Predictions of a model fitted to DFT:

Ni4Si (space group No. 74)
functional: ML-DFT (r2SCAN)
formation enthalpy: -0.3 eV per atom

AsCe2Na3Nb2SeTe6 (space group No. 160)
functional: ML-DFT (r2SCAN)
formation enthalpy: -1.1 eV per atom

a-S34In31As26Te9
functional: ML-r2SCAN+rVV10
remark: a learned potential made the glass
Young's modulus: 35 GPa

SiO2 (space group Cm), As on Si's site
functional: an ML model of the study of a defect (r2SCAN, against HSE06's band edges)
remark: further charges may be stable
formation energy of the defect with the Fermi level at mid-gap, under growth conditions that favour it: 1.7 eV

PSnV6 (space group No. 200)
functional: ML-DFT (r2SCAN)
formation enthalpy: -0.4 eV per atom

WSi2 contact on ZnO(0001)
functional: ML-DFT (r2SCAN)
interfacial energy σ: -0.3 J/m2

Mo3PbN2O5 (space group F-43m)
functional: ML-DFT (r2SCAN)
estimated VBM–CBM gap: 0.4 eV

BaGaOSb (space group No. 156), calculated at 300 K
functional: ML-DFT (r2SCAN)
κ_lat without phonon-isotope scattering: 5 W/(m K)